Surrogate-model predictions

Compound & Symmetry & Case & Functional & Remark & Result \\
\hline
m-ZrO2 & - & lithium–phosphorus defect pair (Li_Zr–P_Zr) & ML-HSE06 hybrid DFT & - & association energy (positive = bound) for neutral defects 4.4 eV \\
zinc-blende GaAs & - & diffusion of interstitial carbon, -1 charge state & surrogate r2SCAN meta-GGA & - & migration barrier 0.91 eV \\
InGaZnO4 & P2/m & germanium–magnesium defect pair (Ge_In–Mg_In), chemically ordered alloy & estimated HSE06 hybrid DFT & shallow levels aren't counted & (+/0) defect level above the top of the valence band 0.22 eV \\
zinc-blende InP & F-43m & arsenic–tungsten defect pair (As_In–W_In) & ML-estimated HSE06 hybrid DFT & shallow levels aren't counted & (+/0) defect level above the top of the valence band 1.28 eV \\
monoclinic Ga2O3 & - & calcium–manganese defect pair (Ca_Ga–Mn_i) & ML-predicted HSE06 hybrid DFT & - & association energy (positive = bound) for Fermi level at the host's own trapped hole's level 0.81 eV \\
low quartz (SiO2) & - & iodine–phosphorus defect pair (I_O–P_O) & ML-HSE06 hybrid DFT & - & association energy (positive = bound) for neutral defects 3.68 eV \\
cuprite Cu2O & - & diffusion of interstitial silicon, -2 charge state & ML-predicted r2SCAN meta-GGA & - & migration barrier 0.61 eV \\
CuAu-type In0.5Ga0.5As & - & titanium–nickel defect pair (Ti_In–Ni_i), chemically ordered alloy & ML-HSE06 hybrid DFT & - & association energy (positive = bound) for Ti_In^+ + Ni_i^0 ⇌ (Ti_In–Ni_i)^+ 0.12 eV \\